# Values estimated by a neural network for known or invented materials

crystal; space group; system; method; heat-capacity-weighted anharmonic linewidth (% of frequency)
Ba3MnCoO6; P1, No. 1; T/K = 300; ML-r²SCAN+U; 2.77
Al2GaAg2BSe7; P-1, No. 2; T/K = 300; ML-r²SCAN+rVV10; 3.97
BeSiP2; I-42d, No. 122; T/K = 300; ML-r2SCAN; 0.14
LiSiF5; C2/c, No. 15; T/K = 300; ML-r2SCAN; 4.35
AlGaAg2P4S12; C2/c, No. 15; T/K = 300; ML-r²SCAN+rVV10; 4.87
AgIn3P2Se2; P-4m2, No. 115; T/K = 300; ML-r²SCAN+rVV10; 3.48
K2NaGaSb2; Ibam, No. 72; T/K = 300; ML-r²SCAN+rVV10; 1.92
ordered CdSe0.25S0.75; Pmn21, No. 31; T/K = 300; ML-r²SCAN+rVV10; 1.47
ZnCoCr4Se8; F-43m, No. 216; T/K = 300; ML-r2SCAN; 0.58
Y2SnS4; Pnma; at 300 K; ML-r2SCAN; 5.32
NaZn(BH4)3; C2/m; at 300 K; ML-r2SCAN; 7.90
Sr3CoGe2O8; C2/c, No. 15; T/K = 300; ML-r2SCAN; 4.62
CaYCsSe3; P21/m, No. 11; T/K = 300; ML-r²SCAN+rVV10; 1.70
MnAl4O7; Cmcm, No. 63; T/K = 300; ML-r²SCAN+U; 1.25
Sr2Tl2CdMo4O14; Pc, No. 7; T/K = 300; ML-r2SCAN; 4.82
TbInSiO5; Imma, No. 74; T/K = 300; ML-r2SCAN; 2.35
LuPOSe2; R3m; at 300 K; ML-r2SCAN; 2.14
AgMg2GaO4; I-42m, No. 121; T/K = 300; ML-r²SCAN+rVV10; 2.00
SbYO4; Cmcm, No. 63; T/K = 300; ML-r2SCAN; 1.38
spinel ZnSc2S4; -; T/K = 300; ML-r2SCAN; 1.50
Gd2RhSbO7; Imma, No. 74; T/K = 300; ML-r2SCAN; 2.41
Ba2Ti2Pd2O9F2; P-1; at 300 K; ML-r2SCAN; 2.27
As2Zn(SeO3)2; R-3m, No. 166; T/K = 300; ML-r2SCAN; 4.87
SrBrCl; F-43m, No. 216; T/K = 300; ML-r2SCAN; 3.43